Surrogate-model predictions

Crystal  Functional  Separation work [J/m^2]
Fm-3m Pt(111) on P63/mmc AuSn(10-10)  ML-r²SCAN+rVV10  2.5
Fm-3m Na2Se(111)/I4/mmm Pr2O2Te(101) interface  ML-r²SCAN+rVV10  0.7